In place of calculations or measurements, all entries below give a machine-learned model's estimate of what the named method would yield. Some random noise has been added.

The neutral-state binding energy for an adsorbed Fe atom and an extra vanadium atom on the monolayer side by side in monolayer WS2, according to surrogate HSE06, is about 3.4 eV.
Result for the nearest-neighbour configuration of Br substituting for Te and the Pd_i defect in CdTe, surrogate HSE06 level, pair dissociation energy (energy needed to split the neutral pair into isolated neutral defects): about 0.5 eV.
Going by surrogate r2SCAN, the relaxed film-substrate work of separation for the interface between Nb(110) and matlockite-type LaOCl(001) containing an amount of C equivalent to 1 ML (remark: not checked against measurements) should be 0.3 J/m².
For reference, the surrogate HSE06 capture energy (drop in energy on adding one neutral interstitial to the neutral cluster) for interstitial Nb added to a vacancy decorated with one Bi on adjacent substitutional sites in Ge is about 2.8 eV.
